| Compound | Symmetry | Theory | me* [m_0] |
|---|---|---|---|
| SrPbSiS₄ | P2₁/m | ML-r2SCAN+rVV10 | 0.69 |